ML-r²SCAN predicts that Y2MoPt3Pb3Au (Cmmm) has a bulk modulus K of 105 GPa.